To the reader: each result here is what a machine-learned model estimates the named functional would give, not a calculation or measurement. Some random noise has been added.

Density functional theory with ML-predicted DFT-r2SCAN puts the relaxed separation energy per unit area for Ta(110) on Ti-terminated Ti5Si3(0001) (Mn5Si3 type) with a sheet density of 1.4e15 N atoms per cm² trapped beneath the film (remark: not checked against measurements) at 3.0 J/m².
With ML-predicted DFT-r2SCAN, the relaxed separation energy per unit area for Bi(0001) on BaO-terminated BaTiO3(001) (cubic perovskite type) with Cl at 1 monolayer coverage between them (remark: not checked against measurements) is about 0.9 J/m².
In ML-predicted DFT-r2SCAN, the relaxed interfacial work of separation associated with Ir(111) on Ru-terminated RuSi(111) (caesium chloride type) with O at an areal density of 6.8 nm^-2 where the two meet (remark: not checked against measurements) is 1.7 J/m².
Our ML-predicted DFT-r2SCAN estimate of the relaxed interfacial work of separation for Sn(100) on Ta2O5(100) (B-type pentoxide type) with 12.2 Si atoms per square nanometre where the two meet (remark: not checked against measurements) is 0.4 J/m².
Within ML-predicted r²SCAN+rVV10, the work of separation (relaxed, with the impurity staying on whichever surface gives the lower energy) for an interface holding 0.90 ML of Al between Li(110) and Nb-terminated NbB2(0001) (aluminium diboride type) (remark: this method has passed no lab check, and failed one on pairs that react) comes to 2.1 J/m².
Based on ML-predicted r²SCAN+rVV10, the impurity-modified work of separation for a film of TiN(001) on SiO2(001) (α-cristobalite structure) with S at a dose of 6.3e14 cm^-2 at the interface (remark: this method failed a lab check: a work of adhesion's change between two substrates) is estimated at about 1.3 J/m².
The ML-predicted DFT-r2SCAN value of the work of separation after relaxation for ZrO2-terminated BaZrO3(001) (cubic perovskite type) coated with Cu(111), with S at a dose of 1.1e15 cm^-2 at the boundary (remark: not checked against measurements) is 0.3 J/m².
For Ru(0001) in contact with BaO-terminated BaSnO3(001) (cubic perovskite type) across an interface containing O at 9.8 atoms per nm² (remark: this method failed a lab check: a work of adhesion's change between two substrates), ML-predicted r²SCAN+rVV10 gives the relaxed work of adhesion as 0.5 J/m².
The ML-predicted DFT-r2SCAN functional places the film-substrate work of separation (including relaxation, with the impurity remaining on the surface where it is more stable) for the interface between Tl(0001) and Na2O(111) (antifluorite type) containing 0.33 ML of S (remark: not checked against measurements) at 0.4 J/m².
